Surrogate-model predictions for possibly hypothetical materials:

At the ML-r2SCAN+rVV10 on a learned potential's paths level, Se interstitial migration in Ni₆GeSe₂ in I4mm (path: the easiest) shows a migration barrier of 0.80 eV. At the ML-r2SCAN on a learned potential's paths level, Ba migration by the vacancy mechanism in BaPtSn in Pnma (path: the easiest) shows a migration barrier of 0.96 eV. At the ML-HSE06 on a learned potential's paths level, O diffusion via vacancies in Li₂CoW₂O₈ in P1̄ (ion charge: -2, path: the easiest) shows a migration barrier of 1.07 eV. According to ML-r2SCAN on a learned potential's paths, Al migration by the interstitial mechanism in TlAl3P4 in P-43m (charge: 3, path: the easiest) has a migration barrier of 1.60 eV.